Rough figures, taken from calculations and perturbed at random.

With approximate HSE06 + spin-orbit coupling, the ΔE$_{c}$ (Si$_{0.6875}$Ge$_{0.3125}$ relative to Si$_{0.9375}$Ge$_{0.0625}$) for the SiGe (6.25% Ge)/SiGe (31.25% Ge) heterojunction, pseudomorphic on Si$_{0.6875}$Ge$_{0.3125}$(001) is 0.2 eV.
For the InGaP (31.25% In)/In$_{0.5}$Al$_{0.5}$As$_{0.125}$P$_{0.875}$ heterojunction, pseudomorphic on GaAs(001), we find the approximate HSE06 + spin-orbit coupling ΔE$_{c}$ (In$_{0.5}$Al$_{0.5}$As$_{0.125}$P$_{0.875}$ relative to In$_{0.3125}$Ga$_{0.6875}$P) to be about 0.07 eV.
Result for InAs/In0.125Ga0.875As0.125Sb0.875 on GaSb(001), approximate HSE06 + spin-orbit coupling level, ΔE$_{c}$ (In$_{0.125}$Ga$_{0.875}$As$_{0.125}$Sb$_{0.875}$ relative to InAs): 0.65 eV.
The approximate HSE06 + spin-orbit coupling number for the ΔE$_{c}$ (Si$_{0.59375}$Ge$_{0.40625}$ relative to Si$_{0.03125}$Ge$_{0.96875}$) of Si0.03125Ge0.96875/Si0.59375Ge0.40625 on Ge(110) is -0.37 eV.
Approximate HSE06 + spin-orbit coupling ΔE$_{c}$ (Ge relative to Al$_{0.4375}$Ga$_{0.5625}$As) for the AlGaAs (43.75% Al)/Ge heterojunction, pseudomorphic on Ge(110) (remark: this method failed a lab check: barrier for electrons): about -0.38 eV.
For a system consisting of InP/InAs0.1875P0.8125 on InP(001), the approximate HSE06 + spin-orbit coupling ΔE$_{c}$ (InAs$_{0.1875}$P$_{0.8125}$ relative to InP) is about 0.0 eV.
We report the approximate dielectric-dependent hybrid + spin-orbit coupling ΔE$_{c}$ (CaZr$_{0.75}$Ti$_{0.25}$O$_{3}$ relative to SrZr$_{0.5}$Ti$_{0.5}$O$_{3}$) for the SrZr$_{0.5}$Ti$_{0.5}$O$_{3}$/CaZr$_{0.75}$Ti$_{0.25}$O$_{3}$ heterojunction, pseudomorphic on SrTiO$_{3}$(001) (remark: this method failed a lab check: barrier for electrons) as about 0.5 eV.
Using approximate HSE06 + spin-orbit coupling, we find that the ΔE$_{c}$ (Hg$_{0.5}$Zn$_{0.5}$Se$_{0.3125}$Te$_{0.6875}$ relative to Al$_{0.5}$Ga$_{0.5}$Sb) for Al0.5Ga0.5Sb/Hg0.5Zn0.5Se0.3125Te0.6875 on GaSb(110) (remark: this method failed a lab check: barrier for electrons) is -0.81 eV.
Applied to In0.125Ga0.875N/In0.125Al0.875N on GaN(10−10), approximate HSE06 + spin-orbit coupling gives the ΔE$_{c}$ (In$_{0.125}$Al$_{0.875}$N relative to In$_{0.125}$Ga$_{0.875}$N) as about 0.86 eV.
Here the ΔE$_{c}$ (GaAs$_{0.5625}$Sb$_{0.4375}$ relative to In$_{0.75}$Ga$_{0.25}$As) for the InGaAs (75% In)/GaAsSb (43.75% Sb) heterojunction, pseudomorphic on InP(001) is given by approximate HSE06 + spin-orbit coupling as about 0.4 eV.
In approximate HSE06 + spin-orbit coupling, the ΔE$_{c}$ (Zn$_{0.625}$Mg$_{0.375}$S$_{0.4375}$Se$_{0.5625}$ relative to Hg$_{0.25}$Zn$_{0.75}$S$_{0.8125}$Te$_{0.1875}$) associated with Hg0.25Zn0.75S0.8125Te0.1875/Zn0.625Mg0.375S0.4375Se0.5625 on GaAs(001) is about 0.8 eV.
For a system consisting of the InAsP (68.75% P)/InAlP (56.25% In) heterojunction, pseudomorphic on InP(001), the approximate HSE06 + spin-orbit coupling ΔE$_{c}$ (In$_{0.5625}$Al$_{0.4375}$P relative to InAs$_{0.3125}$P$_{0.6875}$) is 0.58 eV.
